A fitted model's guesses.

monoclinic YW<sub>3</sub>O<sub>8</sub> (C2/c, monoclinic)
functional: ML-DFT-HSE06
electronic contribution to the polarizability: 21 Å³ per formula unit

tetragonal RbMnP (P4/nmm, tetragonal)
functional: ML-r²SCAN+rVV10 and HSE06
electronic contribution to the polarizability: 11 Å³ per formula unit

triclinic SrNpAuSe<sub>2</sub>S (P-1, triclinic)
functional: ML-r²SCAN and r²SCAN+rVV10
electronic contribution to the polarizability: 28 Å³ per formula unit

RbSmSe2 (Pc)
functional: ML-DFT-HSE06
electronic contribution to the polarizability: 18 Å³ per formula unit

Ba8TeSeS6 (Cmmm)
functional: ML-r²SCAN and r²SCAN+rVV10
electronic contribution to the polarizability: 71 Å³ per formula unit

Ba2YSi2Au3S9 (P-4)
functional: ML-r²SCAN and r²SCAN+rVV10
electronic contribution to the polarizability: 58 Å³ per formula unit

Sr2Sc2(B2O5)(BO3)2 (C2/c)
functional: ML-DFT-r2SCAN
electronic contribution to the polarizability: 23 Å³ per formula unit

monoclinic C<sub>5</sub>H<sub>13</sub>ClN<sub>2</sub>O<sub>2</sub> (P2<sub>1</sub>, monoclinic)
functional: ML-DFT-HSE06
electronic contribution to the polarizability: 15 Å³ per formula unit

hexagonal Mn<sub>5</sub>Ga<sub>2</sub>Co<sub>5</sub>Cu<sub>3</sub>O<sub>20</sub> (P6<sub>3</sub>mc, hexagonal)
functional: ML-DFT-HSE06
electronic contribution to the polarizability: 50 Å³ per formula unit

monoclinic CuV<sub>2</sub>(PO<sub>4</sub>)<sub>3</sub> (C2, monoclinic)
functional: ML-r²SCAN+U and HSE06
electronic contribution to the polarizability: 26 Å³ per formula unit

monoclinic C<sub>8</sub>H<sub>8</sub>ClNO<sub>2</sub> (P2<sub>1</sub>, monoclinic)
functional: ML-r²SCAN and r²SCAN+rVV10
electronic contribution to the polarizability: 17 Å³ per formula unit

rhombohedral ZnGeF<sub>6</sub> (R-3, rhombohedral)
functional: ML-DFT-HSE06
electronic contribution to the polarizability: 6.1 Å³ per formula unit

tetragonal Mg<sub>3</sub>Cu<sub>2</sub>O<sub>4</sub>Cl<sub>2</sub> (I4/mmm, tetragonal)
functional: ML-DFT-HSE06
electronic contribution to the polarizability: 16 Å³ per formula unit

tetragonal ScNbO<sub>4</sub> (I4<sub>1</sub>/a, tetragonal)
functional: ML-DFT-r2SCAN
electronic contribution to the polarizability: 9 Å³ per formula unit

tetragonal LaSbO<sub>4</sub> (I4<sub>1</sub>/a, tetragonal)
functional: ML-DFT-r2SCAN
electronic contribution to the polarizability: 10 Å³ per formula unit